A fitted model's guesses for known or invented materials (not calculations)

With ML-r²SCAN, we obtain for apatite-type Sr5V3O12Cl (at 300 K) a lattice thermal conductivity κL for 100 nm grains of 1.0 W/(m K).

With ML-r²SCAN, we obtain for breathing pyrochlore CuInCr4S8 (at 300 K) a lattice thermal conductivity κL for 100 nm grains of 5 W/(m K).

Calculations on B1 F3 Na2 O4 Se1 (Cmc21) (at 300 K) with ML-r²SCAN yield a lattice thermal conductivity κL for 100 nm grains of 0.9 W/(m K).

With ML-r²SCAN, we obtain for Al1 Sc1 Te6 Y2 (P21/c) (at 300 K) a lattice thermal conductivity κL for 100 nm grains of 0.9 W/(m K).

With ML-r2SCAN+rVV10, we obtain for ordered Ba0.125Ca0.875CdTe2 (P3m1) (at 300 K) a lattice thermal conductivity κL for 100 nm grains of 0.9 W/(m K).

With ML-r²SCAN, we obtain for Sr4Al2Si2O11 (C2) (at 300 K) a lattice thermal conductivity κL for 100 nm grains of 2.9 W/(m K).

Calculations on K2ZnCl4 (Pnma) (at 300 K) with ML-r²SCAN yield a lattice thermal conductivity κL for 100 nm grains of 0.5 W/(m K).

Calculations on Cl3 Y1 (C2/m) (at 300 K) with ML-r2SCAN+rVV10 yield a lattice thermal conductivity κL for 100 nm grains of 0.8 W/(m K).

Calculations on Sr5(AsO4)3Cl apatite (at 300 K) with ML-r²SCAN yield a lattice thermal conductivity κL for 100 nm grains of 1.0 W/(m K).

With ML-r²SCAN, we obtain for MgZnGe2O6 (C2/c) (at 300 K) a lattice thermal conductivity κL for 100 nm grains of 4.1 W/(m K).

Calculations on Ac12 Co1 Fe2 O3 S18 (P-1) (at 300 K) with ML-r²SCAN yield a lattice thermal conductivity κL for 100 nm grains of 0.8 W/(m K).

Calculations on Cs3 F9 Fe2 (P63/mmc) (at 300 K) with ML-r2SCAN+U yield a lattice thermal conductivity κL for 100 nm grains of 0.7 W/(m K).

Calculations on LaCrMoO6 (P-31c) (at 300 K) with ML-r2SCAN+U yield a lattice thermal conductivity κL for 100 nm grains of 2.7 W/(m K).

With ML-r²SCAN, we obtain for Ca6 Hf1 O8 (Fm-3m) (at 300 K) a lattice thermal conductivity κL for 100 nm grains of 5 W/(m K).

Calculations on Ba2PtV2O8(OH) (P21/m) (at 300 K) with ML-r2SCAN+U yield a lattice thermal conductivity κL for 100 nm grains of 1.4 W/(m K).

Calculations on BaSiN2 (Cmce) (at 300 K) with ML-r²SCAN yield a lattice thermal conductivity κL for 100 nm grains of 5 W/(m K).